# Neural-network predictions (not simulated directly)

ML-DD-RSH-CAM run on Ta₃LaO₉ (space group No. 12), point defect Mg_{La} (remark: further charges may be stable) finished: (+/0) level relative to the valence band maximum = 1.38 eV
ML-r2SCAN meta-GGA run on Sc2Mn6Ni27As10 (space group P-1) finished: shear modulus G = 61 GPa
ML-r2SCAN+rVV10 run on single-layer SnS₂ in contact with Fe (100) finished: W_ad (unrelaxed) = 6.15 J m-2
ML-r2SCAN, from the Fermi surface run on SnHfFe₂ (space group No. 194) finished: ⟨ħω_p⟩ = 2.69 eV
ML-r2SCAN with HSE06's shift run on amorphous silicon germanium calcium oxide (Si₀.₅₅Ge₀.₃₅Ca₀.₁O₁.₉) (remark: a learned potential made the glass; this method failed a lab check) finished: predicted Tauc gap = 5.52 eV
ML-r2SCAN with HSE06 band edges run on Fe on AlGaN₂ (0001) (remark: this method failed a lab check) finished: n-type SBH = 1.93 eV
ML-r2SCAN+rVV10 run on amorphous Hf61P18B16Ni5 oxide (remark: a learned potential made the glass) finished: formation energy = -3.26 eV/atom
ML-HSE06 hybrid DFT run on Co₂Sb₂O₇ (space group No. 12) finished: high-frequency dielectric constant = 3.69
ML-r2SCAN meta-GGA run on amorphous silicon barium titanium oxide (Si₀.₇₆Ba₀.₁₂Ti₀.₁₂O₁.₈₈) (remark: a learned potential made the glass) finished: static dielectric constant = 6.20
ML-r2SCAN+rVV10 run on Al₂CaTi (space group No. 123), (111) face finished: vacuum work function = 3.67 eV
ML-r2SCAN meta-GGA run on Pd₄Ti₂HfAs₄ (space group No. 6) finished: plasma frequency = 0.92 eV
ML-r2SCAN+rVV10 run on amorphous yttrium zirconium hafnium aluminum oxide (Y₀.₃₈Zr₀.₃Hf₀.₂Al₀.₁₂O₁.₇₅) (remark: a learned potential made the glass) finished: formation energy = -3.72 eV/atom
ML-HSE06 hybrid DFT run on Rh₅CoSe₈ (space group No. 187) finished: predicted energy band gap = 0.00 eV
ML-r2SCAN meta-GGA run on Cu₃TlO₈ (space group No. 139) finished: predicted energy band gap = 0.00 eV
ML-r2SCAN and HSE06 run on RbLiTiNbF12 (space group P-1) finished: ε_s = 7.0
ML-r2SCAN meta-GGA run on GaBiO₃ (space group No. 36) finished: formation energy from the elements = -1.64 eV/atom
ML-HSE06 + SOC run on interface of InAs with Al₀.₇₅Ga₀.₂₅Sb, (001) orientation, at the in-plane lattice constant of In₀.₅Al₀.₅As₀.₇₅Sb₀.₂₅ (remark: this method failed a lab check) finished: ΔE_c (second layer relative to the first layer) = 1.24 eV
ML-r2SCAN+rVV10 with HSE06 band edges run on single-layer BiOCl in contact with Pt₃Sn (111) (remark: this method failed a lab check) finished: n-type SBH = 0.28 eV
ML-BEEF-vdW, on RPBE's structures run on CoCaSi (space group No. 62), (010) face finished: BEEF-vdW oxygen adsorption energy E_ads = -2.03 eV
ML-r2SCAN meta-GGA run on Sc₈ThNd₇O₂₄ (space group No. 25), neutral point defect V_{O}, O-rich finished: E_form = 6.55 eV
ML-r2SCAN meta-GGA run on CaB2ZrO6 (space group R3) finished: average electron effective mass = 4.8 m_0
ML-HSE06 hybrid DFT run on amorphous TeYTaON (25.2 at.% Te, 7.9 at.% Y, 4.5 at.% Ta, 40.6 at.% O and 21.9 at.% N) (remark: a learned potential made the glass) finished: predicted bandgap energy with band tails included = 2.81 eV
ML-r2SCAN with HSE06's shift run on amorphous Si41P35Co19Sn5 oxide (remark: a learned potential made the glass; this method failed a lab check) finished: predicted Tauc gap = 4.63 eV
ML-r2SCAN meta-GGA run on Zn₅O₄ (space group No. 7), (110) face finished: surface energy γ = 0.84 J m-2
ML-r2SCAN+rVV10 run on Ag2MgGeSe3S (space group Cm) finished: shear modulus G = 14.2 GPa
an ML model of a dielectric-dependent hybrid + SOC run on interface of β-Al₀.₅In₀.₂₅Ga₁.₂₅O₃ with β-Al₀.₅Ga₁.₅O₃, (001) orientation, at the in-plane lattice constant of β-AlIn₀.₅Ga₀.₅O₃ (remark: this method failed a lab check) finished: ΔE_c (second layer relative to the first layer) = 0.15 eV
an ML model of a learned potential run on amorphous Se-Ge-Si (45 at.% Ge and 6 at.% Si, balance Se) finished: mass density = 4.47 g/cm³
ML-r2SCAN meta-GGA run on Sc₆GeBi₂S₃ (space group No. 12) finished: plasma frequency = 3.24 eV
ML-r2SCAN+rVV10 with HSE06 band edges run on trigonal MgAl₂C₂ (0001)/rhombohedral Al₂O₃ (011̄2) heterostructure finished: ΔE_v (film relative to the substrate) = 3.93 eV
ML-r2SCAN+rVV10 run on Sc₄NaK₃Se₈ (space group No. 143) finished: bulk modulus B_0 = 46.6 GPa
ML-r2SCAN meta-GGA run on Ni₅Cu₅Co₆ (space group No. 164), (011̄2) face finished: vacuum work function = 4.83 eV
ML-r2SCAN+rVV10 run on amorphous In51Al34Ga8Zn7 oxide (remark: a learned potential made the glass) finished: mass density = 5.53 g/cm³